Estimated by a model fitted to DFT

[estimated HSE06] diamond-cubic Ge (space group Fd-3m), C on Ge's site next to interstitial vanadium (V, which isn't a vacancy): binding energy (C_Ge (q = 0) + vanadium_i (q = +2) → (C_Ge-vanadium_i) (q = +2), energy released on pairing) = 0.14 eV
[ML-estimated HSE06] 3C-SiC (space group F-43m), Ge on C's site next to O on C's site (remark: shallow levels aren't counted): (+/0) thermodynamic transition level above the valence band edge = 1.82 eV